Estimates from a network trained on simulations for known or invented materials

At the ML-r2SCAN level, a largely disordered HfRu/HfSiO<sub>4</sub> gate stack, interfacial oxygen 2 nm⁻² (remark: a learned potential made the glass) shows an unrelaxed work of adhesion of 2.94 J/m^2.
According to ML-r2SCAN+rVV10, InAs<sub>3</sub>O<sub>9</sub> [R-3m] has a predicted band gap of 2.47 eV.
According to ML-r2SCAN, an InHf/Al<sub>2</sub>O<sub>3</sub> gate stack (remark: a learned potential made the glass) has an unrelaxed work of adhesion of 1.05 J/m^2.
At the ML-r2SCAN+rVV10 level, ZrC(100)/1L TiS<sub>3</sub> shows a rigid work of separation of 0.69 J/m^2.
At the ML-r2SCAN level, MgAl<sub>2</sub>SnSb<sub>4</sub> [I-42m] shows a total (electronic + ionic) dielectric constant of 12.9.
At the ML-r2SCAN level, the InGaP<sub>2</sub>(001)/Sb interface shows an interface energy per unit area of 0.52 J/m^2.
According to ML-HSE06, the (1-10) surface of MnBeF4 [P-1] (from the bulk band edges) has an IP of 8.05 eV.
At the ML-r2SCAN+rVV10 level, a (010)-oriented Ga<sub>2</sub>O<sub>2</sub>NCl<sub>5</sub> surface [P-1] shows an IP of 7.87 eV.
According to ML-r2SCAN+U, Li<sub>5</sub>CrI<sub>4</sub>Cl<sub>4</sub> [Cmmm] has a conduction-band effective mass of 6.4 m0.
At the ML-HSE06 level, interstitial K in KPO3 [P-1] (remark: further charges may be stable) shows a (1+/0) charge transition level above the VBM of 6.35 eV.
According to ML-r2SCAN+rVV10, C2/m TaAs2(100) on Pnma GeS(100), fit 2 (remark: this method failed a lab check) has an ideal work of separation (W<sub>sep</sub>) of 0.82 J/m^2.
According to ML-r2SCAN+D3, amorphous As37Sb24Se27Te12 (remark: a learned potential made the glass) has a formation energy per atom of 0.01 eV/atom.
According to ML-HSE06, a (001)-oriented H<sub>5</sub>P<sub>3</sub>O<sub>10</sub> surface [P-1] (from the bulk band edges) has an IP of 9.29 eV.
At the ML-r2SCAN level, the Si(110)/CaAl<sub>2</sub> interface shows an interface energy per unit area of 0.63 J/m^2.
According to ML-r2SCAN, NbO<sub>2</sub>I [Ama2] has a predicted band gap of 1.03 eV.
According to ML-HSE06, a Rh dopant on a Mg site (RhMg) in CuMg<sub>2</sub>GaSe<sub>4</sub> [I-42m] (remark: further charges may be stable) has a (0/1−) charge transition level above the VBM of 1.68 eV.